Surrogate-model predictions for materials that may not exist.

Calculations on CrCo2IO6 in R3 with ML-r2SCAN+U yield a formation energy with spin-orbit coupling of -1.1 eV/atom.
With ML-DFT-r2SCAN, we obtain for VNi4Pt3 in I4/mmm a rms Fermi velocity of 3.0 ×10⁵ m/s.
With ML-DFT-r2SCAN, we obtain for Ra2MnWO6 in Fm-3m (at T = 300 K) a frequency below which heat is carried (90%) of 264 cm-1.
With ML-r2SCAN+U, we obtain for MgSc4Co4WO17 in P21 a magnetisation of 0.03 T.
Calculations on Ca6Y6Zn2Pd5Pt5 in P-3m1 with ML-DFT-r2SCAN yield a sunlight absorbed by an opaque piece of 40 %.
With ML-r2SCAN+U, we obtain for MgTi2O4 in P1 a vibrational free energy (298 K) of 50 meV/atom.
With ML-r2SCAN+rVV10 shifted to the HSE06 gap, we obtain for Ag2ThBr8 in C2/m a direct absorption at 589 nm of 0 per μm.
Calculations on CsTi3Al3Tl in P63/m with ML-DFT-r2SCAN yield a reflectance (dip in reflectance) of 45 %.
With ML-r2SCAN+rVV10 with HSE06 band edges, we obtain for interstitial H in In2GeSe in I-42d (in the growth that favours it most) (remark: further charges may be stable) a formation energy with Fermi level at valence band top (charge +1) of 0.8 eV.
Calculations on MgHf3N4 in Cmmm with ML-DFT-r2SCAN yield an elastic constant (C44) of 175 GPa.
Calculations on ThCuGe in P63mc with ML-DFT-r2SCAN yield an interband ε2 (3 eV) of 13.
Calculations on AgAu5Zn2 in Pbam with ML-DFT-r2SCAN yield a reflectance (650 nm) of 82 %.
Calculations on Ba6IrO2 in C2/m with ML-DFT-r2SCAN yield a largest atomic moment of 0.038 μB.
With ML-r2SCAN+U, we obtain for TiW(VO4)3 in P2/m a distance to the next conduction band of its spin of 0.1 eV.
Calculations on H at an interstitial site (H_{i}) in chalcopyrite GaSb0.5As0.5 (growth conditions giving the lowest defect formation energy) with ML-r2SCAN+rVV10 with HSE06 band edges (remark: further charges may be stable) yield a formation energy with Fermi level at valence band top (charge +1) of 1.6 eV.
Calculations on Ag2ZnRuSe4 in R-3m with ML-r2SCAN+rVV10 yield a largest atomic moment of 0.9 μB.